Machine-learning estimates, not calculations

* monoclinic hafnium(IV) oxide, C-Ba pair (C_Hf–Ba_Hf): surrogate HSE06 binding energy (positive if they attract) (Ba_Hf(0) + C_Hf(0) → Ba_Hf–C_Hf(0)) 2.4 eV
* β-gallium sesquioxide, Ta-Mo pair (Ta_Ga–Mo_Ga): surrogate HSE06 binding energy (positive if they attract) (between neutral defects) 0.21 eV